A fitted model's guesses for possibly hypothetical materials:

According to ML-r2SCAN, Mo1 Pt4 Ti5 (P4/mmm) has a plasma frequency of 4.1 eV. At the ML-r2SCAN+rVV10 level, the cubic HfN(100)/tetragonal Cu2WS4(001) interface (remark: this method failed a lab check) shows a work of separation of 1.3 J/m². At the ML-HSE06 level, Bi1 C4 Fe8 Ir3 Sc4 (P-3m1) shows a predicted band gap of 0.0 eV. At the ML-r2SCAN level, Ca3 Ir1 O9 Sn2 (Pnma) (at a temperature of 300 K) shows an isotopically pure lattice thermal conductivity of 5 W/(m K). At the ML-r2SCAN level, Cu2ZnB2O6 (P21/c) (at 300 K) shows an isotopically pure lattice thermal conductivity of 2.6 W/(m K). At the ML-r2SCAN and r2SCAN+rVV10 level, Ge1 Hg2 Se4 (I-4) shows a static permittivity of 17. At the ML-r2SCAN+rVV10 with HSE06 band edges level, I4/mmm Ba2ZrO4(001) on P21/c Ba2TiO4(001), fit 2 shows a valence offset (film less substrate) of 0.7 eV. According to ML-r2SCAN, quasi-harmonic to first order, B2 Mg1 Mn1 O5 (P-1) has a mean linear thermal expansion at 300 K by r2SCAN of 9 10⁻⁶/K. According to ML-r2SCAN, Nb3In on GaN(0001) has an interface energy of 0.3 J/m². At the ML-r2SCAN+rVV10 with HSE06 band edges level, an I-for-Se substitution in P2 Se6 Sm1 Tl1 (P21) (remark: further charges may be stable; 4f levels left out) shows a transition level above valence band (+1/0) of 1.2 eV. According to ML-HSE06, N on S's site in RbYS2 (R-3m) (remark: further charges may be stable) has a transition level above valence band (+1/0) of 0.8 eV. At the ML-r2SCAN+rVV10 with HSE06 band edges level, Cu3Au(111) on BeO(10−10) (wurtzite structure) shows an electron barrier of 5.5 eV. According to ML-r2SCAN+rVV10, a-Lu0.94Mg0.06O1.47 (remark: a learned potential made the glass) has a Young's modulus of 120 GPa. At the ML-HSE06 level, Ag1 Al1 S4 Sn1 (I-4) shows an electronic permittivity of 5.2. At the ML-HSE06 with spin–orbit coupling level, the In0.25Ga0.75As0.3125Sb0.6875–Zn0.5Mg0.5Se0.625Te0.375 heterointerface, pseudomorphic on Zn0.25Cd0.75Se(001) (remark: this method failed a lab check) shows an electron barrier from the first layer into the second of 0.5 eV. At the ML-r2SCAN+rVV10 level, WS2 monolayer supported on RuAl(110) shows a unrelaxed work of separation of 1.4 J/m².